Compound	Symmetry	Functional	Result
Ta6Al7	R-3m	ML-r2SCAN, from the Fermi surface	average unscreened plasma frequency 3.3 eV
Ba1 Bi2 Ga1	P4/mmm	ML-r2SCAN+rVV10	Drude plasma frequency 5.8 eV
Al6 Au12 La1	R-3m	ML-DFT-r2SCAN	Drude plasma frequency 4.3 eV
Mg2 Pd1 Pt12 Sn1	P4/mmm	ML-DFT-r2SCAN	Drude plasma frequency 4.6 eV
Hf4Zr4Sb3N2	P-3m1	ML-DFT-r2SCAN	Drude plasma frequency 2.9 eV
Y3Fe2Sn4	C2/m	ML-DFT-r2SCAN	Drude plasma frequency 1.8 eV
TaNb2Ru5B2	P4/mbm	ML-DFT-r2SCAN	Drude plasma frequency 2.9 eV
B2 In1 Sc3	P6<sub>3</sub>/mmc	ML-DFT-r2SCAN	Drude plasma frequency 4.2 eV
Ti3NbTe8	R-3m	ML-r2SCAN+rVV10	Drude plasma frequency 2.6 eV
TaLi2Sb2	P4/nmm	ML-DFT-r2SCAN	Drude plasma frequency 4.0 eV
ordered HoSb<sub>0.2</sub>As<sub>0.8</sub>	I4/m	ML-r2SCAN+rVV10	Drude plasma frequency 2.1 eV
Co1 Na2 Sn5	C2	ML-DFT-r2SCAN	Drude plasma frequency 2.2 eV
Ca2LiAu3	Cm	ML-DFT-r2SCAN	Drude plasma frequency 4.3 eV
Cr3 In2 Mo1 Os1 V1	Fmm2	ML-r2SCAN, from the Fermi surface	average unscreened plasma frequency 2.1 eV
Ir1 Mg1 Ru12 Y4 Zr9	P-4m2	ML-DFT-r2SCAN	Drude plasma frequency 4.4 eV
Sc4RuPd2Sn	R-3m	ML-DFT-r2SCAN	Drude plasma frequency 3.5 eV